ML-r²SCAN, quasi-harmonic to first order predicts that Y3CP in C2/m has a mean linear thermal expansion coefficient at 300 K from r2SCAN of 8.0 ppm/K.
ML-r²SCAN+rVV10 predicts that C₁₂H₈Cl₂N₄Ni in Fdd2 has an effective mass of electrons of 5.3 m_0.
ML-r²SCAN+rVV10 predicts that a pair of Mn_In and In_Mn antisite defects in Mn₃In₃As₃SeS₂ in Pm (charge: 0) has a formation energy of a close antisite pair of 0.56 eV.
ML-r²SCAN+rVV10 gives a rhodium (111)/tantalum(V) nitride (011) stack (remark: this method failed a lab check) a work of separation of 2.15 J/m².